Values estimated by a neural network for known or invented materials (not simulated directly):

TaGe2 in contact with β-Ga2O3(-201) was studied in ML-r2SCAN with HSE06 band edges (remark: this method failed a lab check), where its electron barrier equals 0.28 eV.
The (0 1 1) surface plane of LaNi2 in P-1 was studied in ML-DFT (r2SCAN), where its work function equals 2.54 eV.
Ta3N5(011) with a Pt(001) overlayer was studied in ML-r2SCAN+rVV10 with HSE06 band edges, where its electron barrier equals 0.59 eV.
Within ML-hybrid DFT (HSE06), Cs8Ba14Sr2Bi7SbI16 in P3m1 is found to have an estimated band gap of 1.16 eV.
Within ML-DFT (r2SCAN), amorphous (Al2O3)0.482(Y2O3)0.282(GeO2)0.182(B2O3)0.055 (remark: a learned potential made the glass) is found to have a static dielectric constant of 11.3.
C54-structured TiSi2(111) with a Ce(001) overlayer was studied in ML-r2SCAN+rVV10 (remark: this method failed a lab check), where its work of separation equals 2.90 J/m².
LuWO4Br in P-1 was studied in ML-DFT (r2SCAN), where its electronic permittivity by r2SCAN equals 3.59.
face-centered cubic Au(111)/cubic AlP(110) was studied in ML-r2SCAN+rVV10 with HSE06 band edges (remark: this method failed a lab check), where its electron barrier equals 0.91 eV.
Within ML-r2SCAN+rVV10, amorphous Nb80Al20 oxide (remark: a learned potential made the glass) is found to have a formation energy of -2.89 eV/atom.
ZnAl3GeN5 in Cmc21 was studied in ML-DFT (r2SCAN) (remark: without LO-TO splitting), where its top optical phonon equals 818 cm⁻¹.
Within ML-r2SCAN+rVV10 with HSE06 band edges, a film of rhombohedral BaSnF6(11-20) on cubic GaSb(110) is found to have a valence offset (film less substrate) of -6.75 eV.
Sr3At2O10 in C2/m was studied in ML-DFT (r2SCAN), where its mean electron mass equals 0.63 electron masses.
LiS in Pnma was studied in ML-r2SCAN, quasi-harmonic to first order, where its mean linear thermal expansion at 300 K by r2SCAN equals 30.6 10⁻⁶/K.
Within ML-DFT (r2SCAN), In5GaSnGe3 in P-3m1 is found to have an estimated band gap of 0.00 eV.
Within ML-r2SCAN with HSE06's shift, amorphous In88Ti8Cu4 oxynitride with 50% N (remark: a learned potential made the glass; this method failed a lab check) is found to have an estimated Tauc gap of 1.69 eV.
SrGe6C4O15 in Cmc21 was studied in ML-DFT (r2SCAN), where its hole mass equals 5.5 m_e.